Formula, Space group, Case, Method, Remark, Result
Cr(110) on LaInO3(010) (orthorhombic perovskite structure), -, -, ML-r2SCAN+rVV10, this method failed a lab check, separation work 3.26 J/m²
CH2ClF (chlorofluoromethane), P21, -, ML-DFT-HSE06, -, predicted E_gap 7.60 eV
"a-SiO2/(Ca,Ti)Ox/a-HfO2 (Ca:Ti = 50:50 in the interlayer)", -, -, ML-DFT-r2SCAN, a learned potential made the glass; this method failed a lab check; the HfO2 is largely crystalline, threshold voltage shift ΔVth -0.442 V
NaLi3SiO4, I41/a, "P on Si's site, in the growth that favours it most", ML-r2SCAN with HSE06 band edges, further charges may be stable, formation energy with the Fermi level at midgap -0.43 eV
GaAs(110) covered by Cu, -, -, ML-DFT-r2SCAN, -, interfacial energy σ 1.15 J/m²
LiSn, Fd-3m, (311) surface, ML-DFT-r2SCAN, -, work function 3.86 eV
monolayer HfS2 on VN(100), -, -, ML-r2SCAN+rVV10, -, work per unit area to rigidly separate the interface 0.75 J/m²
Zn(0001)/TiO2(101) (I41/amd) contact, -, -, ML-r2SCAN+rVV10 with HSE06 band edges, this method failed a lab check, electron Schottky barrier 0.16 eV
KSr4ScTe6, C2/c, -, ML-r2SCAN+rVV10, -, hole effective mass 0.61 m0
BaBiSbO6, P-31c, C replacing O, ML-DD-RSH-CAM, further charges may be stable, (0/−) level relative to the valence band maximum 4.12 eV
interface of β-Al0.25In0.5Ga1.25O3 with β-(AlxGa1−x)2O3 (x = 0.625) (substrate: β-Ga2O3(001)), -, -, an ML model of a dielectric-dependent hybrid with spin–orbit coupling, this method failed a lab check, CBO (second layer − the first layer) 1.28 eV
BaZrS3 (barium zirconium sulfide), Cc, "neutral Zr monovacancy, Zr-rich", ML-r2SCAN+rVV10, -, E_form 7.02 eV
Ca4ScAg5, P4/mmm, -, ML-DFT-r2SCAN, -, ωp 5.23 eV
Cu3PS4, Pmn21, C on S's site, ML-r2SCAN with HSE06 band edges, further charges may be stable, (0/−) level relative to the valence band maximum 0.53 eV
InGa2Ge3, P6/mmm, -, ML-DFT-r2SCAN, -, αV/3 at room temperature 16.0 ×10⁻⁶ K⁻¹
Mg(0001) on rock salt-structured VN(110), -, -, ML-r2SCAN+rVV10, this method failed a lab check, separation work 2.46 J/m²